cobalt arsenide (P6_3/mmc) was studied in ML-r²SCAN, where its energy of formation including the spin-orbit interaction equals -0.19 eV/atom.
In2SrRa2O6 (I4/mmm) (temperature: 300 K) was studied in ML-r²SCAN, where its lattice component of thermal conductivity (κ_l) equals 2.50 W/(m·K).